# Surrogate-model predictions

We ran ML-r²SCAN on amorphous Si62Mg24K8Lu6 oxide (remark: a learned potential made the glass) and found that its low-frequency dielectric constant is 6.1. When the interface of In$_{0.5625}$Al$_{0.0625}$Ga$_{0.375}$As with In$_{0.5}$Al$_{0.5}$As$_{0.75}$P$_{0.25}$ (substrate: InP(001)) is calculated with ML-HSE06 + spin-orbit coupling (remark: this method failed a lab check), the CBO (In$_{0.5}$Al$_{0.5}$As$_{0.75}$P$_{0.25}$ relative to In$_{0.5625}$Al$_{0.0625}$Ga$_{0.375}$As) is 0.6 eV. We ran ML-r²SCAN+U on triclinic La$_{7}$Th$_{14}$BiO$_{40}$ (lanthanum thorium bismuth oxide) in P1, No. 1 (remark: without LO-TO splitting) and found that its highest-frequency Γ mode without LO–TO splitting is 593 cm^-1. When monoclinic Y$_{3}$Zn$_{2}$In$_{2}$ intermetallic in C2/m, No. 12 is calculated with ML-r²SCAN, the estimated band gap is 0.0 eV. When the Ag(100)–single-layer ZrS$_{3}$ interface is calculated with ML-r²SCAN+rVV10, the rigid work of separation is 0.8 J m-2. When a LaSi$_{2}$/CdSe(000$\bar{1}$) Schottky junction is calculated with ML-r²SCAN, the interface energy is -1.3 J m-2. We ran ML-r²SCAN on monoclinic Fr$_{2}$LiGaH$_{8}$C$_{2}$N$_{2}$ in P2$_{1}$/c, No. 14 and found that its isotopically pure average lattice thermal conductivity at 300 K (r2SCAN, BTE) is 0.7 W/m-K. We ran ML-r²SCAN on Ni–Fe–Hf–B metallic glass (32 at.% Ni, 28 at.% Fe, 13 at.% Hf and 27 at.% B) (remark: a learned potential made the glass; the modulus is about 15% above a fully relaxed glass's) and found that its Young modulus is 161 GPa. We ran ML-r²SCAN with HSE06 band edges on Ga on Sn's site in Ca2SnS4 in Cmce (in the growth that favours it most) (remark: further charges may be stable) and found that its formation energy ΔE$_{f}$ with the Fermi level at the center of the bandgap is 0.7 eV. When Ca2ScInTe5 in P63/mcm is calculated with ML-r²SCAN+rVV10, the conduction-band effective mass is 0.4 m₀. When a Sr$_{Ba}$ center in monoclinic ordered Ba$_{0.5}$Sr$_{0.5}$Hf$_{0.5}$Zr$_{0.5}$O$_{3}$ in P2$_{1}$, No. 4 is calculated with ML-r²SCAN with HSE06 band edges (remark: further charges may be stable), the donor level (0/+) above E$_{v}$ is 0.7 eV. When monoclinic ordered ZrSe$_{0.5}$S$_{2.5}$ in Pm, No. 6 is calculated with ML-r²SCAN, the high-frequency dielectric constant ε$_{∞}$ (r2SCAN) is 7.5. We ran ML-r²SCAN on the (11-20) surface of HfTiTaC2N in P63mc and found that its WF is 3.7 eV. When the interface of KTa$_{0.75}$Sb$_{0.25}$O$_{3}$ with KNbO$_{3}$ (substrate: SrTiO$_{3}$(001)) is calculated with an ML model of a dielectric-dependent hybrid + spin-orbit coupling (remark: this method failed a lab check), the CBO (KNbO$_{3}$ relative to KTa$_{0.75}$Sb$_{0.25}$O$_{3}$) is -0.9 eV. We ran ML-HSE06 on TlBiO2 in R-3m and found that its estimated band gap is 1.3 eV. We ran ML-HSE06 on tetragonal Ca$_{2}$YW$_{2}$O$_{12}$As in I4$_{1}$/a, No. 88 and found that its clamped-ion dielectric permittivity ε(∞) is 3.5.